ML estimates for materials that may not exist (not first-principles results):

Compound & Symmetry & Method & Plasma frequency along the direction where it is highest [eV] \\
\hline
Y$_4$Cu$_3$Ga & P4/mmm, No. 123 & ML-DFT (r2SCAN) & 4.16 \\
MgCr4S8 & R-3m & ML-DFT (r2SCAN) & 1.40 \\
Sr$_3$GaSb & C2/m, No. 12 & ML-r2SCAN+rVV10 & 2.06 \\
BaBiAs & P21/m & ML-r2SCAN+rVV10 & 4.19 \\